Estimates from a network trained on simulations for known or invented materials (not first-principles results):

With ML-r2SCAN+rVV10 shifted to the HSE06 gap, we obtain for Ba9Sb4O15 (R3m) a direct-transition absorption coefficient α(589 nm) of 0.0 per μm.

With ML-r2SCAN shifted to the HSE06 gap, we obtain for Mg2GaSbO6 (R3) a direct-transition absorption coefficient α(589 nm) of 0.0 per μm.

With ML-r2SCAN shifted to the HSE06 gap, we obtain for LaCu5WO8 (Fmm2) a direct-transition absorption coefficient α(589 nm) of 3.5 per μm.

With ML-r2SCAN+U shifted to the HSE06 gap, we obtain for RbAlVF6 (Imma) a direct-transition absorption coefficient α(589 nm) of 0.0 per μm.

Calculations on Ba2SrV2O8 (R3m) with ML-r2SCAN shifted to the HSE06 gap yield a direct-transition absorption coefficient α(589 nm) of 0.0 per μm.

With ML-r2SCAN+rVV10 shifted to the HSE06 gap, we obtain for Na2O (Fm-3m) a direct-transition absorption coefficient α(589 nm) of 0.0 per μm.

With ML-r2SCAN+rVV10 shifted to the HSE06 gap, we obtain for O5H10Ag2N4Se2 (P2/c) a direct-transition absorption coefficient α(589 nm) of 0.0 per μm.

Calculations on C10H15Cl5O4 (P21) with ML-r2SCAN+rVV10 shifted to the HSE06 gap yield a direct-transition absorption coefficient α(589 nm) of 0.0 per μm.

With ML-r2SCAN+U shifted to the HSE06 gap, we obtain for Ca5Fe2O2(NbO4)4 (C2) a direct-transition absorption coefficient α(589 nm) of 0.0 per μm.

Calculations on Pb2Zn3(FeO4)2(TeO3)2 (P21/c) with ML-r2SCAN shifted to the HSE06 gap yield a direct-transition absorption coefficient α(589 nm) of 0.0 per μm.

Calculations on Mg4PoSe3 (P-3m1) with ML-r2SCAN shifted to the HSE06 gap yield a direct-transition absorption coefficient α(589 nm) of 0.6 per μm.

Calculations on Ac2Sn2O7 (Fd-3m) with ML-r2SCAN shifted to the HSE06 gap yield a direct-transition absorption coefficient α(589 nm) of 0.0 per μm.

Calculations on Ag2CuRhF6 (P-1) with ML-r2SCAN shifted to the HSE06 gap yield a direct-transition absorption coefficient α(589 nm) of 18.2 per μm.

With ML-r2SCAN+U shifted to the HSE06 gap, we obtain for SnSb2ScO6 (R3) a direct-transition absorption coefficient α(589 nm) of 0.2 per μm.

Calculations on Sr6SbAsCl6 (Pm-3m) with ML-r2SCAN+rVV10 shifted to the HSE06 gap yield a direct-transition absorption coefficient α(589 nm) of 1.8 per μm.

With ML-r2SCAN+rVV10 shifted to the HSE06 gap, we obtain for CaHfSe2S (P4/mmm) a direct-transition absorption coefficient α(589 nm) of 8.0 per μm.

With ML-r2SCAN shifted to the HSE06 gap, we obtain for Li2U2SiO8F2 (I41/amd) a direct-transition absorption coefficient α(589 nm) of 0.0 per μm.

Calculations on AgPaBr6 (C2) with ML-r2SCAN+rVV10 shifted to the HSE06 gap yield a direct-transition absorption coefficient α(589 nm) of 0.0 per μm.

With ML-r2SCAN shifted to the HSE06 gap, we obtain for K2SrCd2O4 (Amm2) a direct-transition absorption coefficient α(589 nm) of 0.0 per μm.

Calculations on Ba3Sr2Cu5Si6Sn4P15 (Pc) with ML-r2SCAN shifted to the HSE06 gap yield a direct-transition absorption coefficient α(589 nm) of 7.4 per μm.

With ML-r2SCAN shifted to the HSE06 gap, we obtain for KLiHSiB3O8 (P21/c) a direct-transition absorption coefficient α(589 nm) of 0.0 per μm.

Calculations on LiMgGaF6 (P312) with ML-r2SCAN shifted to the HSE06 gap yield a direct-transition absorption coefficient α(589 nm) of 0.0 per μm.

With ML-r2SCAN+rVV10 shifted to the HSE06 gap, we obtain for Be2Al2S5 (P-3m1) a direct-transition absorption coefficient α(589 nm) of 0.0 per μm.

Calculations on N16H22STi (P-1) with ML-r2SCAN+rVV10 shifted to the HSE06 gap yield a direct-transition absorption coefficient α(589 nm) of 0.0 per μm.

With ML-r2SCAN shifted to the HSE06 gap, we obtain for KSbO3 (Pnma) a direct-transition absorption coefficient α(589 nm) of 0.0 per μm.

With ML-r2SCAN+rVV10 shifted to the HSE06 gap, we obtain for C16H14N2O2P (P-1) a direct-transition absorption coefficient α(589 nm) of 0.0 per μm.

With ML-r2SCAN+rVV10 shifted to the HSE06 gap, we obtain for Sr8Mg2Bi5P (P-1) a direct-transition absorption coefficient α(589 nm) of 22.4 per μm.

With ML-r2SCAN shifted to the HSE06 gap, we obtain for YSbVO6 (P-31c) a direct-transition absorption coefficient α(589 nm) of 0.0 per μm.

With ML-r2SCAN+rVV10 shifted to the HSE06 gap, we obtain for UTl2Pb6Se2S8 (C2) a direct-transition absorption coefficient α(589 nm) of 1.1 per μm.

Calculations on NaLa(NH2)4 (C2/c) with ML-r2SCAN shifted to the HSE06 gap yield a direct-transition absorption coefficient α(589 nm) of 0.0 per μm.

Calculations on Na2HgBe2Br8 (R-3m) with ML-r2SCAN+rVV10 shifted to the HSE06 gap yield a direct-transition absorption coefficient α(589 nm) of 0.0 per μm.

With ML-r2SCAN+rVV10 shifted to the HSE06 gap, we obtain for Sn13H19V3O5 (P21) a direct-transition absorption coefficient α(589 nm) of 5.8 per μm.